ZrBi/β-Ga₂O₃(001) interface / ML-r2SCAN with HSE06 band edges (remark: this method failed a lab check) / electron barrier: -0.19 eV
non-crystalline hafnium gallium lanthanum yttrium oxide (Hf₀.₄₃Ga₀.₃₄La₀.₁₇Y₀.₀₆O₁.₇₁₅) / ML-r2SCAN (remark: a learned potential made the glass) / static dielectric constant: 17.5
ZnMnS₂ [P3m1, No. 156], point defect V_Mn, defect formation energy minimized over growth conditions / ML-r2SCAN+rVV10 with HSE06 band edges (remark: further charges may be stable) / formation energy with Fermi level in mid gap: 0.87 eV
monolayer GaS on Pt(110) / ML-r2SCAN+rVV10 / unrelaxed work of separation: 1.27 J/m²
YIr₃P [Imm2, No. 44] / ML-r2SCAN / resistivity at 300 K: 57 μΩ cm
Ca₂La₆BiSbS₁₄ [P6̄, No. 174] / ML-r2SCAN / predicted band gap: 1.79 eV
Mn3Au [P4/nmm], (001) surface / ML-r2SCAN / surface energy: 1.33 J/m²
SrCrNiAs₂ [I4̄m2, No. 119] / ML-r2SCAN / bulk modulus: 64 GPa